Estimates, from a fitted model

Columns: ML-estimated band gap [eV]; ML-estimated enthalpy of formation [eV per atom]
Sb1.84Bi0.16O3 | 3.04 -1.43
Ca2NiSbO6 [P21/c, no. 14] | 2.28 -2.35
Tm3AlSb12Se15S9 | 1.03 -0.65
MgAgPSeS | 2.02 -0.66
Sb2Se0.44S2.56 | 1.48 -0.28
P(NH3)3F5 | 7.72 -1.25
Tl2Sn2S7 | 1.82 -0.38
BaN3TiTm | 1.68 -1.64
Sn0.9468Ge0.0498Te | 0.23 -0.30
Cs0.05Rb0.95Zn2BCl2O3 | 6.33 -2.10
K0.94Rb0.06SrPS4 | 3.84 -1.37
AlTe2Tl | 1.27 -0.52
Rb2MoAg3Te4 | 1.02 -0.46
Nb3FeN2ClO13 | 2.40 -1.77
Mn2Ga2S7 | 2.24 -0.81
Cs2CdGeS4 | 3.29 -1.09
NaTeSbO6 | 3.39 -1.54
MgMo2S7 | 1.83 -0.70
MnBi2O4 [Fd-3m] | 2.15 -1.51
In0.7Ga0.3P | 1.71 -0.40
Ag2PO2(NO4) | 3.22 -0.99
NiC2(ON)2 | 3.43 -0.49
Na3MoIO4 | 4.11 -2.00
Li1.8V0.2ZrN2 | 1.53 -1.33